Calculated results with some random noise added

The F_O substitutional defect immediately neighbouring Ta on the Hf sublattice in HfZrO4 in Pc (an ordered alloy) was studied in approximate HSE06 (remark: F_O–Ta_Hf(-6) may not be converged; some electrons of F_O–Ta_Hf(-6) may be the host's own; some electrons of Ta_Hf(-4) may be the host's own), where its binding energy at E_F = the conduction band's bottom equals 0.48 eV.

Within approximate HSE06, Y on the La sublattice and a single N atom replacing O on neighbouring sites in hexagonal La2O3 in P-3m1 is found to have a reaction energy gain for N_O(0) + Y_La(0) → N_O–Y_La(0) of 0.56 eV.

The Lu-on-Hf substitution as a nearest neighbour of Ta at a site normally held by Hf in monoclinic HfO2 in P21/c was studied in approximate HSE06, where its binding energy for Lu_Hf(0) + Ta_Hf(+1) → Lu_Hf–Ta_Hf(+1) equals 0.13 eV.

The V_Ca-V_Ca complex in α-CaF2 was studied in approximate HSE06 (remark: the host may rearrange around v_Ca–v_Ca(-1); the host may rearrange around v_Ca(0)), where its association energy for v_Ca(-1) + v_Ca(0) → v_Ca–v_Ca(-1) equals 1.62 eV.

Within approximate HSE06, a nearest-neighbor pair of a Na atom at an interstitial site and a C atom occupying a Si site in silicon is found to have an energy released by the reaction C_Si(0) + Na_i(+1) → C_Si–Na_i(+1) of -0.42 eV.

One Na atom in an interstitial position paired with the B_Si substitutional defect at nearest-neighbour distance in α-quartz SiO2 was studied in approximate HSE06 (remark: the host may rearrange around B_Si–Na_i(-2); some electrons of B_Si–Na_i(-2) may be the host's own; the host may rearrange around Na_i(-1)), where its binding energy with the Fermi level at the conduction band's bottom equals 0.14 eV.

Within approximate HSE06, a nearest-neighbor pair of a vacant carbon site and germanium at a carbon site in diamond is found to have a binding energy at E_F = mid-gap of 6.16 eV.

Within approximate HSE06, a nearest-neighbor pair of O replacing an As atom and Cu in place of one Ga atom in ZB GaAs is found to have a binding energy, neutral complex from neutral partners of 2.16 eV.

Within approximate HSE06, Ge on Si's site next to S on C's site in 4H-SiC is found to have an energy gain upon Ge_Si(0) + S_C(0) → Ge_Si–S_C(0) of -0.45 eV.

A complex of Zn occupying one In site and a single Zr atom replacing In at nearest-neighbour separation in bixbyite In2O3 was studied in approximate HSE06 (remark: the host may rearrange around Zn_In(+1)), where its energy gain upon Zn_In(+1) + Zr_In(+1) → Zn_In–Zr_In(+2) equals -0.28 eV.

The 1NN complex of Al occupying one Ti site with the Y-on-Ti substitution in anatase TiO2 in I41/amd was studied in approximate HSE06, where its binding energy with pair and constituents neutral equals 1.07 eV.

A vacancy left by a missing Ga atom immediately neighbouring the C_N substitutional defect in wurtzite GaN was studied in approximate HSE06 (remark: C_N–v_Ga can rearrange into a lower defect), where its binding energy of the complex formed via C_N(-1) + v_Ga(-2) → C_N–v_Ga(-3) equals 0.13 eV.

A complex of Mg substituting for Zr and Hf at a site normally held by Zr at nearest-neighbour separation in monoclinic ZrO2 was studied in approximate HSE06, where its stabilization energy of the pair in Hf_Zr(0) + Mg_Zr(0) → Hf_Zr–Mg_Zr(0) equals -0.14 eV.

The H interstitial immediately neighbouring P at a site normally held by Ge in diamond-cubic Ge in Fd-3m was studied in approximate HSE06, where its neutral-state association energy equals 1.21 eV.

Interstitial nitrogen beside sulfur substituting for nitrogen in wurtzite AlN was studied in approximate HSE06 (remark: S_N–N_i(+4) has rearranged away from the named sites; S_N–N_i(+4) may not be converged), where its pair binding energy at total charge +4 equals -0.73 eV.

Within approximate HSE06, a single W atom replacing In directly beside one Li atom in place of a host Zn atom in crystalline InGaZnO4, with Ga and Zn ordered in rows is found to have a binding energy of the neutral pair of 3.15 eV.